# Values estimated by a neural network for known or invented materials (not simulated directly)

compound  functional  remark  E-modulus [GPa]
amorphous Sn₀.₁₉Ge₀.₁₄Sb₀.₂₉S₀.₃₈  ML-r²SCAN+rVV10  a learned potential made the glass  31.1